A fitted model's guesses:

1. Mg4MnS5 (I-4, no. 82): ML-r²SCAN+rVV10 enthalpy of formation -1.51 eV atom⁻¹
2. Cu2PdSiSeS3 (P3, no. 143): ML-r²SCAN+rVV10 G-modulus 29.0 GPa
3. MoB3As5 (P3m1, no. 156), arsenic antisite on the molybdenum site (As_Mo): ML-HSE06 (remark: further charges may be stable) donor level (+1/0) above Ev 0.24 eV
4. Ba2CaTaO6 (C2/m, no. 12), (101) face: an ML model of the study of adsorption in HSE06 (starting from r²SCAN+rVV10's structures) ΔE_ads(CO) at the HSE06 level -1.39 eV
5. Hf2Ru3V3O16 (P-1, no. 2): ML-r²SCAN (remark: without LO-TO splitting) highest optical phonon frequency at Γ 817 1/cm
6. Sr2Ta27Si3Pd5W3 (Cm), (110) surface: ML-r²SCAN hydrogen adsorption energy calculated with the r²SCAN functional -1.12 eV
7. MgTa2Ga4PbO13 (Pmn2_1, no. 31), gallium antisite on the lead site (Ga_Pb): ML-HSE06 (remark: further charges may be stable) donor level (+1/0) above Ev 2.73 eV
8. La3ZrN4 (C2/c): ML-r²SCAN free-carrier plasma frequency 3.58 eV
9. amorphous Al66Y26Si8 oxide: ML-r²SCAN (remark: a learned potential made the glass) dielectric constant κ (static) 10.6
10. Rb7Ba2Ti7MnBr27 (P-4, no. 81): ML-r²SCAN+U+rVV10 effective mass of holes 13.5 mₑ
11. monolayer SnO in contact with Cu(100): ML-r²SCAN+rVV10 unrelaxed work of separation W_sep 1.24 J/m²
12. PbLa2Sb2Te2Se (P4/nmm, no. 129): ML-r²SCAN+D4 predicted energy gap 0.00 eV
13. non-crystalline Ta0.65Zr0.19Hf0.16O2.325: ML-r²SCAN (remark: a learned potential made the glass) dielectric constant κ (static) 19.4
14. CrCoMoO6 (P4_2nm, no. 102), (100) face: ML-r²SCAN+U surface energy 1.35 J/m²
15. interface between crystalline ZrAlC2 and HfO2, with 4.5 O/nm² at the interface: ML-r²SCAN (remark: a learned potential made the glass) unrelaxed work of separation 3.42 J/m²
16. Mn5TiIr6 (Immm, no. 71): ML-r²SCAN enthalpy of formation -0.57 eV atom⁻¹
17. Mo2C/CdS(000-1): ML-r²SCAN with HSE06 band edges (remark: this method failed a lab check) Ec − EF at the interface 0.42 eV
18. Y2S3O12 (Pbcn, no. 60): ML-r²SCAN (remark: without LO-TO splitting) highest optical phonon frequency at Γ 1289 1/cm
19. Nb3Ir2Si (P4/mmm, no. 123): ML-r²SCAN enthalpy of formation -0.58 eV atom⁻¹
20. NiB/Si(110), with Ir segregated at the interface: ML-r²SCAN interface energy 0.12 J/m²
21. non-crystalline Al43Se44Si13: ML-r²SCAN+rVV10 (remark: a learned potential made the glass) energy of formation ΔEf -0.63 eV atom⁻¹
22. La2Pt2Cu (Immm, no. 71), (100) face: ML-RPBE E_ads of OH (RPBE) -1.77 eV
23. I-42d CuInS2(110) on F-43m ScPtSb(110): ML-r²SCAN+rVV10 (remark: this method failed a lab check) work per unit area to separate the interface into two free surfaces 1.24 J/m²
24. ZrMn6Ga6 (Imm2, no. 44), (010) face: ML-r²SCAN surface energy 1.42 J/m²
25. GaTaTiO6 (Cc): ML-r²SCAN effective mass of holes 2.75 mₑ
26. Na6Li4PuTc2Ag2O12 (P-1, no. 2): ML-HSE06 electronic part of the relative permittivity (εel) 3.93
27. zinc germanium dinitride (ZnGeN2) (Pna2_1, no. 33), manganese-for-zinc substitution (Mn_Zn): ML-HSE06 (remark: further charges may be stable) donor level (+1/0) above Ev 0.84 eV
28. Sr2HfS4 (Pbam, no. 55), (201) face: ML-r²SCAN E_vac − E_VBM 4.82 eV
29. Sn(100) [I4_1/amd]/LaScO3(001) [Pnma] junction: ML-r²SCAN+rVV10 (remark: this method failed a lab check) work per unit area to separate the interface into two free surfaces 0.87 J/m²
30. Rb4Lu2Zr8O21 (P63/m), at 300 K: ML-r²SCAN phonon thermal conductivity of the isotopically pure crystal 3.3 W/(m·K)
31. Ag3Bi3SnS8 (R3), (10-11) surface: ML-r²SCAN E_vac − E_VBM 5.13 eV
32. Li2CoSnSe2S2 (Cm), at 300 K: ML-r²SCAN+rVV10 phonon thermal conductivity of the isotopically pure crystal 7.7 W/(m·K)